Machine-learning estimates, not calculations

α-Al2O3, Cd on Al's site next to P on Al's site
functional: surrogate HSE06
stabilization energy of the pair in Cd_Al(-1) + P_Al(-2) → Cd_Al–P_Al(-3): -0.31 eV

beta-Ga2O3 in C2/m, one S atom in place of a host O atom and an interstitial Cu atom on neighbouring sites
functional: surrogate HSE06
charge-conserving binding energy for S_O(+2) + Cu_i(+2) → S_O–Cu_i(+4): -0.83 eV

zinc-blende InP, As-on-In substitution in the first coordination shell of Ni substituting for In
functional: ML-HSE06
binding energy associated with As_In(0) + Ni_In(-1) → As_In–Ni_In(-1): 0.12 eV

rutile SnO2, nearest-neighbour configuration of a vacancy on the Sn sublattice and the Mn-on-Sn substitution
functional: estimated HSE06
binding energy at E_F = the valence band's top: 1.42 eV

diamond, nearest-neighbor pair of substitutional Te on the C sublattice and Sn in place of one C atom
functional: ML-predicted HSE06
defect-pair binding energy for Sn_C(0) + Te_C(0) → Sn_C–Te_C(0): -1.21 eV

silicon, complex of a B_Si substitution and a Li_i interstitial
functional: ML-predicted HSE06
binding energy (attraction positive) for B_Si(-1) + Li_i(+1) → B_Si–Li_i(0): 0.34 eV

SiGe, ordered as zinc blende (the real alloy is random), Sn substituting for Ge next to Zn substituting for Si
functional: ML-predicted HSE06
binding energy associated with Sn_Ge(0) + Zn_Si(-1) → Sn_Ge–Zn_Si(-1): 0.14 eV

Hf0.5Zr0.5O2 in hafnia's polar orthorhombic form, with Hf and Zr in alternate (001) planes, sulfur on the oxygen site next to an yttrium atom occupying a hafnium site
functional: estimated HSE06
fixed-charge binding energy for S_O(+2) + Y_Hf(-1) → S_O–Y_Hf(+1): 0.5 eV

bulk hexagonal BN, Si on B's site next to interstitial Be
functional: surrogate HSE06
pair binding energy (Si_B(+1) + Be_i(0) → Si_B–Be_i(+1)): 2.69 eV

InGaZnO4 in P2/m, O monovacancy paired with Sc occupying one Ga site at nearest-neighbour distance, an ordered alloy
functional: ML-estimated HSE06
binding energy of the neutral pair: -0.16 eV

monoclinic HfO2, N at an interstitial site with the Mn_Hf substitutional defect as its nearest neighbour
functional: estimated HSE06
binding energy associated with Mn_Hf(0) + N_i(+2) → Mn_Hf–N_i(+2): 1.12 eV

bixbyite In2O3, nearest-neighbor pair of W substituting for In and a Mo atom occupying an In site
functional: estimated HSE06
binding energy for E_F pinned at the conduction band's bottom: -0.29 eV